Rough figures, taken from calculations and perturbed at random

When Si on C's site next to interstitial F in 4H-SiC is calculated with approximate HSE06, the transition level above valence band (+1/-1) is 1.68 eV. We ran approximate HSE06 on N on O's site next to a vacancy of O in rhombohedral LaAlO3 and found that its thermodynamic 0/-1 level above the valence band is 4 eV.